- Sc5Si3–gallium phosphide (001) interface: ML-r2SCAN with HSE06 band edges (remark: this method failed a lab check) barrier height ΦBn 0.91 eV
- C2/m As2Te3(001) on Pc Ag2ZnSiS4(010): ML-r2SCAN+rVV10 (remark: this method failed a lab check) work of separation W_sep 0.31 J/m²
- glassy Si49N48O3 (mass density 2.488 g cm⁻³): ML-r²SCAN (remark: a learned potential made the glass) εs 8.6
- Al2In2TePdS8(001) surface (P-1): ML-r2SCAN+rVV10 E_vac − E_VBM 5.83 eV
- MgZnTe2 (Cm): ML-r2SCAN and r2SCAN+rVV10 low-frequency dielectric constant 8.7
- Nb2Al4Fe2SiIrC9 (P3m1): ML-r²SCAN estimated bandgap 0.00 eV
- Sr7SiN6 (Pbcn), neutral N vacancy, N-rich: ML-r²SCAN ΔEf 2.49 eV
- amorphous Nb0.7Y0.3O2.2 on 4H-SiC: ML-r2SCAN with hybrid band edges (remark: a learned potential made the glass; this method failed a lab check) ΔEc (Nb0.7Y0.3O2.2 relative to 4H-SiC) -0.26 eV
- A-type sesquioxide-type lanthanum oxide (0001)–platinum(111) interface: ML-r2SCAN+rVV10 (remark: this method failed a lab check) work of separation W_sep 1.29 J/m²
- monolayer palladium disulfide contacted by niobium nitride (100): ML-r2SCAN+rVV10 energy per unit area to separate the interface into unrelaxed slabs 2.51 J/m²
- HfPdAs (F-43m), diffusion of interstitial Hf, path: the easiest: ML-r2SCAN on a learned potential's paths migration barrier 1.13 eV
- Sr10Ca6Y15Ni9(11-21) surface (P-62m): ML-RPBE energy of oxygen adsorption with the revised Perdew–Burke–Ernzerhof (RPBE) functional -3.11 eV
- Pb3Ir on top of hafnium oxide, with 7 O/nm² at the interface: ML-r²SCAN (remark: a learned potential made the glass; this method failed a lab check) WF_eff 4.84 eV
- Li3Ca2Be13(11-20) surface (P-6m2): ML-PBEsol vacuum work function 3.21 eV
- Na2InSi3Se3S6 (P-31m), Eu on Si's site, in the growth that favours it most: ML-r2SCAN+rVV10 with HSE06 band edges (remark: further charges may be stable) formation energy ΔEf with the Fermi level at the center of the bandgap 2.17 eV
- Mg6Mn2Cd4Hg3Se15 (P-1): ML-DD-r2SCANH with spin-orbit coupling estimated bandgap 2.03 eV
- Ca3Cu7Al2 (R-3m): ML-r²SCAN compression modulus 79 GPa
- orthorhombic perovskite-type lanthanum gallate (100)–iridium(001) interface: ML-r2SCAN+rVV10 with HSE06 band edges barrier height ΦBn 2.44 eV
- Be3MoN4(210) surface (Pmn21): ML-r²SCAN surface energy 1.22 J/m²
- Ho3Si2B8Mo (Immm): ML-r²SCAN shear elastic modulus 159 GPa
- TbIr2P2 (I4/mmm): ML-r²SCAN electrical resistivity at 300 K 44.2 micro-ohm cm
- Ga2MoIn(110) surface (Fm-3m): ML-r²SCAN meta-GGA (r2SCAN) adsorption energy for *N -0.47 eV
- SrZnO2 (Pnma), C on O's site: ML-HSE06 (remark: further charges may be stable) (1+/0) charge transition level above the VBM 1.95 eV
- V4Fe3Si2N3 (P63/mmc), (10-10) surface: ML-RPBE energy of oxygen adsorption with the revised Perdew–Burke–Ernzerhof (RPBE) functional -0.99 eV